Estimated by a model fitted to DFT

With estimated r²SCAN, we obtain for Zr migration by the vacancy mechanism in GaN (P63mc) (wurtzite, on Ga's site, paired with a vacancy of Ga, charge -2) a migration barrier of 2.37 eV. With ML-HSE, we obtain for the Hf(C)-H(i) associate in cubic diamond (carbon) (remark: shallow levels aren't counted) a (1+/0) level relative to the valence band maximum of 2.78 eV. With ML-predicted HSE, we obtain for the In(Hf)-Na(i) associate in monoclinic hafnium oxide (remark: shallow levels aren't counted) a (0/2-) level relative to the valence band maximum of 5.57 eV. Calculations on the Be(Sn)-Mg(Sn) associate in rutile tin dioxide with ML-predicted HSE (remark: shallow levels aren't counted) yield a (0/1-) level relative to the valence band maximum of 1.19 eV. Calculations on the B(Zr)-Mn(Si) associate in zircon (ZrSiO4) with ML-estimated HSE yield a pairing energy ((B(Zr)–Mn(Si))[3-] from B(Zr)[1-] + Mn(Si)[2-], > 0 is attractive) of 0.25 eV. With ML-estimated HSE, we obtain for the Si(O)-Zn(Zr) associate in ordered Hf0.5Zr0.5O2 (Pc, No. 7) (ordered alloy) (remark: shallow levels aren't counted) a (4+/2+) level's depth below the conduction band minimum of 3.05 eV. Calculations on diffusion of interstitial iron in alumina (R-3c, No. 167) (corundum, q = +1) with surrogate r²SCAN yield a migration barrier of 2.71 eV. With ML-estimated HSE, we obtain for the Pd(C)-F(i) associate in 3C-silicon carbide (F-43m, No. 216) (remark: shallow levels aren't counted) a (1-/2-) level relative to the valence band maximum of 2.16 eV. With ML-estimated HSE, we obtain for the Al(Si)-S(N) associate in sinoite (disilicon dinitride oxide) a pairing energy ((Al(Si)–S(N))[2-] from Al(Si)[1-] + S(N)[1-], > 0 is attractive) of -0.42 eV. Calculations on the Mg(Mo)-Se(S) associate in 2H-molybdenum disulfide with ML-HSE (remark: shallow levels aren't counted) yield a (2-/3-) level's depth below the conduction band minimum of 0.39 eV. Calculations on B migration by the vacancy mechanism in CaF2 (Fm-3m) (fluorite-type, on Ca's site, paired with a vacancy of Ca, charge -1) with ML-estimated r²SCAN yield a migration barrier of 1.46 eV. With ML-estimated HSE, we obtain for the Na(Zr)-V(O) associate in monoclinic zirconia (remark: shallow levels aren't counted) a (1+/1-) level relative to the valence band maximum of 1.24 eV. Calculations on the Si(N)-Sn(Si) associate in β-silicon nitride with estimated HSE yield a pairing energy ((Si(N)–Sn(Si))[3-] from Si(N)[1-] + Sn(Si)[2-], > 0 is attractive) of 0.51 eV. Calculations on Mg on Ti's site next to Mn on Ti's site in rutile TiO2 (P42/mnm) with ML-predicted HSE yield a pairing energy ((Mg(Ti)–Mn(Ti))[2-] from Mg(Ti)[2-] + Mn(Ti)[0], > 0 is attractive) of 0.08 eV. With ML-HSE, we obtain for the F(O)-Ta(La) associate in A-type lanthanum oxide (remark: shallow levels aren't counted) a (3+/1+) level relative to the valence band maximum of 4.35 eV. Calculations on the S(As)-Zr(Ga) associate in CuAu-type In0.5Ga0.5As (ordered alloy) with surrogate HSE (remark: shallow levels aren't counted) yield a (2+/0) level relative to the valence band maximum of 0.48 eV.